Formula; Method; Remark; Electron barrier height [eV]
monolayer MoSi2N4/Pt3Sn(111); ML-r2SCAN+rVV10 with HSE06 band edges; this method failed a lab check; 0.95